Estimated by a model fitted to DFT

| crystal | theory | remark | work of separation [J/m²] |
|---|---|---|---|
| P-4m2 AlInAs2(112) [zincblende (110)] with an Imm2 Cu2SnTe3(010) overlayer | estimated r2SCAN+rVV10 | this method failed a lab check: work of separation | 1.11 |
| P63/mmc V2GaC(0001) with a Fm-3m Cu(111) overlayer | estimated r2SCAN+rVV10 | - | 4.31 |